Machine-learning estimates, not calculations

formula  theory  remark  work of separation [J/m²]
Sn (110) on a CuS (0001) substrate  ML-r2SCAN+rVV10  -  1.1
Fm-3m ThN(111) on I4/mmm Cs2HgO2(110)  ML-r2SCAN+rVV10  this method failed a lab check: work of separation  3.2
PtSe2 (0001) on an Ag2SO4 (001) substrate  ML-r2SCAN+rVV10  this method failed a lab check: work of separation  0.4
film of Pd (001) on ReB2 (10−10) (rhenium diboride structure)  ML-r2SCAN+rVV10  this method has passed no lab check, and failed one on pairs that react  4.8
Mo2B (101) on a HfMo2 (110) substrate  ML-r2SCAN+rVV10  -  6
β-Co (111) on a Ni3Si (100) substrate  ML-r2SCAN+rVV10  -  4.6
ZrRu (110) on a WSi2 (101) substrate  ML-r2SCAN+rVV10  -  3.9
P63/mmc Ti2GaC(0001) on P4/mcc NbTe4(111)  ML-r2SCAN+rVV10  -  3
IrO2 (100) on a TlInSe2 (100) substrate  ML-r2SCAN+rVV10  this method failed a lab check: work of separation  1.1
Nb3Se4 (11-20) on a TiSi2 (010) (Cmcm) substrate  ML-r2SCAN+rVV10  -  1.9
I4/mcm Zr2Ni(101) on I4/mmm SrGa4(103)  ML-r2SCAN+rVV10  -  2.7
Ir (110) on a Mo3B2 (100) substrate  ML-r2SCAN+rVV10  -  5.6
NdS (100) on a CuAu (110) substrate  ML-r2SCAN+rVV10  -  1.7
Cu15Si4 (110) on an ErAuSn (110) substrate  ML-r2SCAN+rVV10  this method failed a lab check: work of separation  2.6
Cmmm Ta5B6(010) on P-1 Nb2Se9(010)  ML-r2SCAN+rVV10  this method failed a lab check: work of separation  2
IrSi (101) on a KO (111) substrate  ML-r2SCAN+rVV10  this method failed a lab check: work of separation  0.7